# Predictions of a model fitted to DFT for known or invented materials

1. R-3c Ba3W2O9(11-23) on Fm-3m Rb2PbCl6(110): ML-r2SCAN+rVV10 interfacial dipole energy -0.02 eV
2. GeS(001)/TaON(11$\bar{1}$): ML-r2SCAN+rVV10 interfacial dipole energy -0.14 eV
3. Si$_2$CN$_4$(100)/LuNiSb(110): ML-r2SCAN+rVV10 interfacial dipole energy 1.01 eV
4. TaP(101)/t-HfO$_2$(100): ML-r2SCAN+rVV10 interfacial dipole energy 1.66 eV
5. CsICl$_2$(01$\bar{1}$2)/BaPdS$_2$(110): ML-r2SCAN+rVV10 interfacial dipole energy 1.13 eV
6. MgI$_2$(0001)/hexagonal CdS(10$\bar{1}$0): ML-r2SCAN+rVV10 interfacial dipole energy -0.36 eV
7. BaTi$_2$O$_5$(001)/SrP(10$\bar{1}$0): ML-r2SCAN+rVV10 interfacial dipole energy -0.61 eV
8. Ta$_2$AlC(0001)/CaMoO$_4$(112): ML-r2SCAN+rVV10 interfacial dipole energy 0.99 eV